Estimates for ideal, clean interfaces

At the estimated r2SCAN+rVV10 level, TaC(100) on Ni3C(10-14) shows a work of interfacial separation of 3.47 J m-2.
According to estimated r2SCAN+rVV10, Fe(110) on Sr2Ta2O7(010) (remark: this method failed a lab check: work of separation) has a work of interfacial separation of 0.89 J m-2.
According to estimated r2SCAN+rVV10, PdAs2(110) on V3Sb(110) has a work of interfacial separation of 4.15 J m-2.
According to estimated r2SCAN+rVV10, I4/mmm Pt2Si(101) on Cmcm HfTe5(010) has a work of interfacial separation of 0.87 J m-2.
At the estimated r2SCAN+rVV10 level, Sn(100) on TaO2(101) shows a work of interfacial separation of 1.07 J m-2.
At the estimated r2SCAN+rVV10 level, LuIr2(111) on TiAl3(001) shows a work of interfacial separation of 4.7 J m-2.
At the estimated r2SCAN+rVV10 level, CoSi2(110) on Ti3B4(001) shows a work of interfacial separation of 3.69 J m-2.
At the estimated r2SCAN+rVV10 level, CaMg2Sb2(0001) on cubic CdS(110) shows a work of interfacial separation of 0.86 J m-2.
According to estimated r2SCAN+rVV10, AuZn(111) on RbF(100) (remark: this method failed a lab check: work of separation) has a work of interfacial separation of 0.44 J m-2.
According to estimated r2SCAN+rVV10, NiPS3(001) on BiTaO4(010) has a work of interfacial separation of 0.3 J m-2.
According to estimated r2SCAN+rVV10, YPt2(110) on Ag2BaSnSe4(001) (remark: this method failed a lab check: work of separation) has a work of interfacial separation of 1.37 J m-2.
At the estimated r2SCAN+rVV10 level, MoC(10-10) on hexagonal NbN(10-10) shows a work of interfacial separation of 3.31 J m-2.
At the estimated r2SCAN+rVV10 level, the V(110)/AlN(10−10) interface (remark: this method failed its lab check) shows a work of separation (WoS) of 3.11 J m-2.
According to estimated r2SCAN+rVV10, TiSi(110) on PbF2(111) (remark: this method failed a lab check: work of separation) has a work of interfacial separation of 1.14 J m-2.
According to estimated r2SCAN+rVV10, I-42d AgInS2(101) on I-42d MgSiAs2(101) has a work of interfacial separation of 1.08 J m-2.
At the estimated r2SCAN+rVV10 level, the Sr(001)/NaCl(001) interface (remark: this method failed a lab check: a work of adhesion's change between two substrates) shows a work of separation (WoS) of 0.2 J m-2.
At the estimated r2SCAN+rVV10 level, NbAs2(001) on GeSe(100) (remark: this method failed a lab check: work of separation) shows a work of interfacial separation of 1.72 J m-2.
According to estimated r2SCAN+rVV10, ZrGe(001) on SrY2O4(100) (remark: this method failed a lab check: work of separation) has a work of interfacial separation of 1.11 J m-2.
At the estimated r2SCAN+rVV10 level, Cu(111) on K-ended KMgF3(001) (cubic perovskite structure) (remark: this method failed a lab check: a work of adhesion's change between two substrates) shows a work of separation (WoS) of 0.29 J m-2.
According to estimated r2SCAN+rVV10, the Ce(111)/NbN(001) interface (remark: this method has passed no lab check, and failed one on pairs that react) has a work of separation (WoS) of 2.56 J m-2.
According to estimated r2SCAN+rVV10, NbB(001) on TmAu(111) has a work of interfacial separation of 3.1 J m-2.
According to estimated r2SCAN+rVV10, the Zn(0001)/KTaO3(110) interface (remark: this method failed a lab check: a work of adhesion's change between two substrates) has a work of separation (WoS) of 0.61 J m-2.
According to estimated r2SCAN+rVV10, Y2C(0001) on NbTe4(110) has a work of interfacial separation of 2.27 J m-2.
According to estimated r2SCAN+rVV10, NaH(100) on Li2AgSb(100) has a work of interfacial separation of 0.74 J m-2.